Machine-learning estimates, not calculations

[estimated r²SCAN+rVV10] tetragonal TiSb2(110) on top of orthorhombic FeAl6(001): interfacial work of separation = 2.1 J m-2
[estimated r²SCAN+rVV10] rhombohedral RbLuO2(10-14) on top of orthorhombic KCuO2(110): interfacial work of separation = 0.5 J m-2